Surrogate-model predictions

hexagonal Er(0001)/cubic Au(110)
functional: surrogate r2SCAN+rVV10
separation work: 3.79 J/m2

Pnma PdGe(101) on P6/mmm AlB2(0001)
functional: surrogate r2SCAN+rVV10
separation work: 2.56 J/m2

Fddd RuAl2(001) on Pnma PbBr2(001)
functional: surrogate r2SCAN+rVV10
separation work: 0.88 J/m2

monoclinic Pt5Se4(001)/orthorhombic LaRh(010)
functional: surrogate r2SCAN+rVV10
separation work: 2.04 J/m2